Estimates for ideal, clean interfaces

surrogate r²SCAN+rVV10 predicts that a NaCl(100) (Fm-3m)/SiSe2(110) (Ibam) junction has a work of separation of 0.16 J/m².

surrogate r²SCAN+rVV10 predicts that a Ti(0001) (P6_3/mmc)/BaAgP(10-10) (P6_3/mmc) junction (remark: this method failed a lab check: work of separation) has a work of separation of 1.72 J/m².

surrogate r²SCAN+rVV10 gives a CoSn(0001) (P6/mmm)/NbAs2(20-1) (C2/m) junction a work of separation of 2.76 J/m².

surrogate r²SCAN+rVV10 gives F-43m YPtSb(110) on P21/m TiS3(10-1) a work of separation of 1.24 J/m².

surrogate r²SCAN+rVV10 gives a Li(110)/ZrN(110) stack (remark: this method has passed no lab check, and failed one on pairs that react) a work of separation of 2.3 J/m².

surrogate r²SCAN+rVV10 predicts that Pa-3 PdAs2(100) on Pm-3m RuAl(100) has a work of separation of 4.26 J/m².

surrogate r²SCAN+rVV10 predicts that a Ru(0001) (P6_3/mmc)/Ba3V2O8(0001) (R-3m) junction (remark: this method failed a lab check: work of separation) has a work of separation of 0.47 J/m².

surrogate r²SCAN+rVV10 gives a Ce(001)/C-terminated WC(0001) stack (remark: this method has passed no lab check, and failed one on pairs that react) a work of separation of 6.13 J/m².

surrogate r²SCAN+rVV10 predicts that an YB2(11-20) (P6/mmm)/DyCl3(010) (Cmcm) junction (remark: this method failed a lab check: work of separation) has a work of separation of 0.9 J/m².

surrogate r²SCAN+rVV10 gives an Y2C3(110) (I-43d)/VB2(10-11) (P6/mmm) junction a work of separation of 2.25 J/m².

surrogate r²SCAN+rVV10 gives a Pb(111)/RuB2(210) stack (remark: this method has passed no lab check, and failed one on pairs that react) a work of separation of 1.59 J/m².

surrogate r²SCAN+rVV10 predicts that a Bi2Te2S(0001) (R-3m)/LuTaO4(010) (P2/c) junction has a work of separation of 0.28 J/m².

surrogate r²SCAN+rVV10 predicts that an AgInS2(110) (I-42d)/Cu2ZnGeSe4(101) (I-42m) junction has a work of separation of 0.69 J/m².

surrogate r²SCAN+rVV10 gives a HoTl(100) (Pm-3m)/RuO2(100) (P4_2/mnm) junction a work of separation of 5.49 J/m².

surrogate r²SCAN+rVV10 predicts that a Cu3Au(111)/rutile-structured TiO2(101) stack (remark: this method failed a lab check: a work of adhesion's change between two substrates) has a work of separation of 1.18 J/m².

surrogate r²SCAN+rVV10 gives Pm-3m TiRe(110) on Pmmn TaNi3(010) a work of separation of 5.25 J/m².

surrogate r²SCAN+rVV10 predicts that a PdAs2(111) (Pa-3)/Fe2O3(0001) (R-3c) junction (remark: this method failed a lab check: work of separation) has a work of separation of 1.46 J/m².

surrogate r²SCAN+rVV10 gives a TiC(100) (Fm-3m)/MnSb(10-11) (P6_3/mmc) junction a work of separation of 2.24 J/m².

surrogate r²SCAN+rVV10 predicts that Pm-3m PdCu3(110) on P42/mnm IrO2(100) has a work of separation of 2.37 J/m².

surrogate r²SCAN+rVV10 predicts that a Cs2GeF6(110) (Fm-3m)/PbF4(001) (I4/mmm) junction has a work of separation of 0.26 J/m².

surrogate r²SCAN+rVV10 gives a Mo2GaC(0001) (P6_3/mmc)/PrBr3(10-10) (P6_3/m) junction (remark: this method failed a lab check: work of separation) a work of separation of 0.97 J/m².

surrogate r²SCAN+rVV10 predicts that Cmcm HfSi2(021) on C2/m TaAs2(20-1) has a work of separation of 1.84 J/m².

surrogate r²SCAN+rVV10 gives a TaO2(101) (P4_2/mnm)/LaGa2(10-12) (P6/mmm) junction a work of separation of 1.48 J/m².

surrogate r²SCAN+rVV10 gives an YSi2(001) (I4_1/amd)/CaI2(0001) (P-3m1) junction (remark: this method failed a lab check: work of separation) a work of separation of 0.27 J/m².